ML estimates for materials that may not exist (not simulated directly).

Gd2HfO5 (C2/c); ML-PBE0; electronic part of the relative permittivity (ε$_{el}$) 3.9
HfSn–InAs(001) interface; ML-r2SCAN; interface energy 0.1 J/m2